Output of a DFT surrogate (not calculations):

When Ag2MgF4 (Cmmm) is calculated with ML-r2SCAN, the static dielectric constant ε_0 is 6.37.

We ran ML-r²SCAN+U and PBEsol+U on Sc2Al2V4WO14 (P1) and found that its optical permittivity ε_opt is 6.56.

When TiV2O7 (Pbca) (at 300 kelvin) is calculated with ML-r2SCAN, the isotopically pure lattice thermal conductivity is 1.97 W/m-K.

We ran ML-PBEsol on SrV (P4/nmm) and found that its bulk modulus is 24.6 GPa.

When CuAgP4 (P2_1/c) is calculated with ML-r2SCAN, the direction-averaged coefficient of linear thermal expansion (CLTE) at 300 K is 12.8 ppm/°C.

We ran ML-r2SCAN on non-crystalline silicon aluminum oxynitride (Al/(Si+Al) = 0.23, N/(N+O) = 0.41) (remark: a learned potential made the glass) and found that its ε_s is 6.69.

We ran ML-r2SCAN on an amorphous SiO2/HfO2 stack with an oxide layer whose cations are 75% lutetium and 25% tellurium (remark: a learned potential made the glass; this method failed a lab check; the HfO2 is largely crystalline) and found that its Vth change is -0.321 V.

We ran ML-r2SCAN on CaAg2SiO4 (I222) and found that its electronic dielectric permittivity ε_el (r2SCAN meta-GGA) is 4.13.

When the (001) surface of Hf6ScNb2Pd16Pt15 (C2/m) is calculated with ML-r2SCAN, the surface energy γ is 1.63 J/m2.

We ran ML-RPBE on the (010) surface of NdHf4N6 (Cmcm) and found that its N adsorption energy (RPBE) is 0.12 eV.

When RaAl2O(TlO3)2 (R32) is calculated with ML-r2SCAN, the estimated band gap is 1.91 eV.

When Ag2RuF6 (P-3m1) is calculated with ML-r2SCAN, the electronic dielectric permittivity ε_el (r2SCAN meta-GGA) is 3.58.

When Ag2AsPS4 (P1) is calculated with ML-r²SCAN+rVV10, the electron effective mass is 1.02 mₑ.

We ran ML-r²SCAN+rVV10 on Al2Ga3Cu4Te9 (P4/mmm) and found that its estimated band gap is 0.00 eV.

When the In0.1875Al0.3125Ga0.5N/AlxGa1−xN (x = 0.4375) heterojunction (substrate: GaN(0001)) is calculated with ML-HSE06 with spin–orbit coupling (remark: this method failed a lab check), the band offset VBM(In0.1875Al0.3125Ga0.5N) − VBM(Al0.4375Ga0.5625N) is 0.28 eV.

When the (11-20) surface of Sn6HgSe2 (P-62m) is calculated with ML-r2SCAN, the workfunction is 4.12 eV.

When an amorphous SiO2/HfO2 stack with an oxide layer whose cations are 75% europium and 25% niobium is calculated with ML-r2SCAN (remark: a learned potential made the glass; this method failed a lab check; the HfO2 is largely crystalline), the Vth change is -0.315 V.

When non-crystalline Al0.62Te0.23Ta0.15O1.765 is calculated with ML-r²SCAN+rVV10 (remark: a learned potential made the glass), the elastic modulus is 105 GPa.

When a ScPd2Ga/AlGaN2 (0001) Schottky contact is calculated with ML-r²SCAN with HSE06 band edges (remark: this method failed a lab check), the Schottky barrier to the conduction band is 1.84 eV.

We ran ML-r²SCAN with HSE06 band edges on N incorporated on the O sublattice in thortveitite-type lutetium disilicate (remark: further charges may be stable) and found that its acceptor ionization energy (0/-) is 2.87 eV.

When the (111) surface of In3CdN (Pm-3m) is calculated with ML-r2SCAN, the workfunction is 4.14 eV.

When non-crystalline Ga0.07Ge0.37Se0.56 is calculated with ML-HSE06 (remark: a learned potential made the glass), the estimated band gap E_g excluding band-tail states is 2.06 eV.

We ran ML-HSE06 on As on Ge's site in Cu2MgGeTe4 (I-42m) (remark: further charges may be stable) and found that its E(+/0) - E_VBM is 0.46 eV.

When PbTiO3/K0.5Na0.5SbO3 on SrHf0.25Zr0.75O3(001) is calculated with an ML model of a dielectric-dependent hybrid with spin–orbit coupling (remark: this method failed a lab check), the band offset CBM(K0.5Na0.5SbO3) − CBM(PbTiO3) is -1.88 eV.